Machine-learning estimates, not calculations

Calculations on VSi2(11−21) (C40 structure) covered by Sr(001) with ML-predicted r2SCAN+rVV10 (remark: this method has passed no lab check, and failed one on pairs that react) yield a work of separation of 1.6 J/m².
Calculations on Cmcm Zr3AlN(001) on Fm-3m Ca(110) with ML-predicted r2SCAN+rVV10 yield a work of separation of 1.7 J/m².
Calculations on FePt(001) (P4/mmm)/NbIr3(111) (Pm-3m) with ML-predicted r2SCAN+rVV10 yield a work of separation of 5 J/m².
With ML-predicted r2SCAN+rVV10, we obtain for Cu3Ge(100) (Pmmn)/NaInSe2(11-20) (R-3m) (remark: this method failed a lab check: work of separation) a work of separation of 0.9 J/m².
Calculations on Pm-3n Nb3Sn(111) on P63mc Ru7B3(0001) with ML-predicted r2SCAN+rVV10 yield a work of separation of 5.5 J/m².
With ML-predicted r2SCAN+rVV10, we obtain for R-3m CaCN2(11-20) on Pm-3m Ca3PN(110) a work of separation of 0.9 J/m².
Calculations on TaN(10-10) (P-62m)/Mo2C(010) (Pbcn) with ML-predicted r2SCAN+rVV10 yield a work of separation of 5.2 J/m².
Calculations on In(001) (I4/mmm)/SrAu2O4(110) (I4_1/a) with ML-predicted r2SCAN+rVV10 (remark: this method failed a lab check: work of separation) yield a work of separation of 2.8 J/m².